Estimated by a model fitted to DFT

Compound & Space group & Case & Functional & Remark & Result \\
\hline
4H-SiC & P6$_3$mc, No. 186 & Te$_\text{Si}$-O$_\text{C}$ associate & ML-estimated HSE & - & binding energy (positive if they attract) (between neutral defects) 2.26 eV \\
2H-MoS$_2$ & P6$_3$/mmc, No. 194 & Vac$_\text{S}$-Fe$_\text{Mo}$ associate & ML-predicted HSE & shallow levels aren't counted & transition level above valence band (0/-1) 0.72 eV \\